Surrogate-model predictions for possibly hypothetical materials (not first-principles results):

ML-r²SCAN+rVV10 gives single-layer WS₂ contacted by NiSi₂(110) a W_ad (unrelaxed) of 0.36 J m⁻².

ML-r²SCAN+rVV10 gives single-layer PtS₂ contacted by Sn(101) a W_ad (unrelaxed) of 0.48 J m⁻².

ML-r²SCAN+rVV10 predicts that monolayer BiOCl on ZrSiTe has a W_ad (unrelaxed) of 0.20 J m⁻².

ML-r²SCAN+rVV10 predicts that monolayer PtTe2 on NbS2 has a W_ad (unrelaxed) of 0.40 J m⁻².